Estimates, from a fitted model

For each compound: ML-estimated formation enthalpy [eV/atom]; ML-estimated Debye characteristic temperature [kelvin]
Ba2P6O17: -2.7 366
Ir-Pb compound Ir3Pb: 0.12 207
GaNaTe2O6: -1.6 304
Y-Sm-Pt-In compound YSm2Pt4In10: -0.72 221
lanthanum platinum oxide (La2Pt2O7): -2.2 385
niobium fluoride (NbF12) (I4/mmm, No. 139): -1.3 192
Fd-3m LaBr: -1.6 196
Au2Ag6Se3O12: -0.51 181
strontium arsenide (Sr5As4): -1.2 234
Ni2GeSe4: -0.38 254
NH4Co(SCl4)2: -0.52 197
La5In3: -0.52 170
sodium copper selenide (Na3CuSe2): -1.0 224
Ag1.99Te0.2O0.8: -0.25 163
Rb2SeBr6: -1.0 138
rubidium cobalt silver fluoride (Rb6Co3AgF13): -2.6 269
Ba1.664Ca0.1H2.529I: -1.1 205
erbium europium oxide (ErEuO3): -3.7 386
K2Sc2TcI12: -1.1 107
FeMoH2O5: -1.6 337
lanthanum cadmium nitride (La2CdN3): -1.1 334
DyOs2: -0.28 266
yttrium thulium antimonide (Y3TmSb4): -1.3 260
Gd-Cu-Ga compound GdCu1.1Ga10.9 (I4/mmm, No. 139): -0.24 286
KH3SeO5: -1.2 270
hafnium germanide (HfGe3): -0.43 356
MnH5C2I: -0.13 211
Nb-Pt compound Nb3Pt4: -0.62 307
Al-Cd-Co compound Al2CdCo: -0.28 392
NiIn4: -0.14 209
Bi-Ho compound Bi5Ho2: -0.56 137
HNi2: -0.02 495